| crystal | symmetry | functional | effective mass of holes in the c direction [m_0] |
|---|---|---|---|
| Rb7Tl7Cd7RhF31 | P2/m, No. 10 | ML-r²SCAN | 13.0 |
| Na2Li2TiS4 | P4_2/mcm, No. 132 | ML-r²SCAN | 1.55 |
| AgSrO2 | Cmcm, No. 63 | ML-r2SCAN+U | 0.85 |
| CaBiF5 | Pbcm, No. 57 | ML-r²SCAN | 4.6 |